Rough figures, taken from calculations and perturbed at random.

Note on Hg0.375Zn0.625Te/MgS0.25Te0.75 on CdSe0.75Te0.25(001): band offset CBM(second layer) − CBM(first layer) with approximate HSE06+SOC is about 0.83 eV.
The entry for the In0.375Ga0.625As0.375P0.625/GaAs heterojunction (substrate: GaAs(110)) records the approximate HSE06+SOC band offset CBM(second layer) − CBM(first layer) as about -0.06 eV.
This section concerns In0.3125Al0.5Ga0.1875N/In0.1875Al0.5Ga0.3125N on GaN(0001), whose band offset CBM(second layer) − CBM(first layer) in approximate HSE06+SOC is 0.4 eV.
For the InGaN (12.5% In)/GaN heterojunction (substrate: GaN(0001)), we find the approximate HSE06+SOC band offset CBM(second layer) − CBM(first layer) to be 0.5 eV.
Approximate dielectric-dependent hybrid+SOC | LaScO3/YGa0.25Lu0.75O3 on YGa0.25Lu0.75O3(001) (remark: this method failed a lab check: barrier for electrons) | band offset CBM(second layer) − CBM(first layer) | about -0.3 eV
Here the band offset CBM(second layer) − CBM(first layer) for InP/In0.5Al0.5As0.9375P0.0625 on InP(001) is given by approximate HSE06+SOC as about 0.36 eV.
With exchange and correlation described by approximate HSE06+SOC, the band offset CBM(second layer) − CBM(first layer) for the InGaAs (6.25% In)/InAlAs (6.25% In) heterojunction (substrate: GaAs(110)) is about 0.22 eV.
In approximate HSE06+SOC, the band offset CBM(second layer) − CBM(first layer) associated with the SiGe (12.5% Ge)/SiSn (12.5% Sn) heterojunction (substrate: Ge(001)) is 0.15 eV.
For the band offset CBM(second layer) − CBM(first layer) of GaN/Al0.3125Ga0.6875N on Al0.3125Ga0.6875N(0001), approximate HSE06+SOC yields about 0.41 eV.
With exchange and correlation described by approximate dielectric-dependent hybrid+SOC, the band offset CBM(second layer) − CBM(first layer) for the β-Al0.5In0.25Ga1.25O3/β-(Al0.25Ga0.75)2O3 heterojunction (substrate: β-Ga2O3(001)) is 0.01 eV.
In the approximate dielectric-dependent hybrid+SOC description of the β-(In0.125Ga0.875)2O3/β-Al1.25In0.25Ga0.5O3 heterojunction (substrate: β-Ga2O3(001)), the band offset CBM(second layer) − CBM(first layer) is 0.71 eV.
The approximate HSE06+SOC data give the band offset CBM(second layer) − CBM(first layer) for the Al0.875Ga0.125As0.1875Sb0.8125/GaAsSb (87.5% Sb) heterojunction (substrate: GaSb(110)) as about -0.44 eV.
Estimated band offset CBM(second layer) − CBM(first layer) for the SrZr0.5Sn0.5O3/YSc0.5In0.5O3 heterojunction (substrate: SrZr0.5Sn0.5O3(001)) (remark: this method failed a lab check: barrier for electrons) (approximate dielectric-dependent hybrid+SOC): about 0.21 eV.
For reference, the approximate HSE06+SOC band offset CBM(second layer) − CBM(first layer) for the Zn0.6875Cd0.3125S0.8125Se0.1875/HgMgS (31.25% Hg) heterojunction (substrate: ZnSe(110)) is about -0.14 eV.
